Estimates, from a fitted model

Columns: ML-estimated band gap energy [eV]; ML-estimated heat conductivity [W/m·K]; ML-estimated bulk modulus [GPa]; ML-estimated modulus of rigidity [GPa]; ML-estimated volume per atom [Å³/atom]
CoTa$_{2}$Cs$_{6}$Sb$_{4}$F$_{30}$: 3.35, 0.62, 17, 9.1, 18.87
RbFeW$_{2}$O$_{8}$: 2.52, 2.39, 38, 21.7, 17.19
Rb$_{6}$SeI$_{4}$: 3.51, 0.82, 13, 6.1, 46.6
Al$_{0.57}$Ga$_{0.43}$Sb: 1.28, 16.2, 57, 31.5, 28.7
Ba2.4CrO6Sr0.6: 1.75, 1.42, 61, 24.6, 17.15
SnZnEuS$_{4}$: 2.24, 1.32, 41, 20.5, 24.5
LaS0.8Se0.2O: 2.30, 2.18, 90, 41.2, 19.81
orthorhombic TlNdRb$_{2}$Se$_{3}$ (No. 62): 2.04, 0.67, 24, 13.1, 34.2
CaClO: 4.74, 3.19, 32, 16.6, 19.36
In$_{2}$LiTe$_{3}$I: 1.71, 0.92, 20, 10.1, 34.6
La$_{4}$Ge$_{0.15}$Si$_{1.85}$S$_{3}$O$_{7}$: 3.78, 2.70, 100, 49.3, 16.55
Zn$_{3}$Cs$_{2}$Te$_{4}$: 2.71, 0.76, 22, 12.1, 34.4
Mg$_{0.06}$Ga$_{1.94}$O$_{3}$: 5.07, 9.9, 190, 80, 10.46
orthorhombic PtPS (No. 60): 1.22, 8.9, 130, 54, 17.11
ordered Rb$_{3}$MoSe$_{3.5}$S$_{4.5}$: 1.79, 0.82, 18, 8.7, 28.7
Al0.1In0.9As: 0.62, 7.8, 61, 29.5, 27.3